Machine-learning estimates, not calculations

estimated r2SCAN gives As_Si bound to a nearest-neighbour Si vacancy with charge -1 in SiC (P63mc) (4H) a rate-limiting migration barrier of 3.76 eV.